Estimates, from a fitted model

Columns: ML-estimated thermal conductivity λ [W/(m K)]; ML-estimated Debye temperature [kelvin]
ordered I₀.₇₅Cl₀.₂₅Se | 0.65 121
RbSbW₂O₈ | 1.43 250
FeLiTe₂ | 3.09 186
BiTe₂ | 1.91 156
BeLuYK₂F₁₀ | 2.03 335
Ho₂Yb₂Nd₂Si₆O₂₁ (C2/m) | 3.63 473
Ba₀.₉Mn₀.₁F₂ | 2.15 281
Mn0.05Zn0.95Te | 6.5 218
BiCoTi | 13.6 320
Mg2Cr | 12.4 395
NbTe₃ | 8.8 187
Eu₃.₆₃La₀.₃₇Si₃ | 1.45 233
Au₆Cd₆Be₃Mg₄Se₂₂ | 0.80 185
NiS0.9Se0.1O4 | 5.8 525
Tl₃As₃Pt₂S₁₀ | 1.11 168
ErMgSb | 13.3 268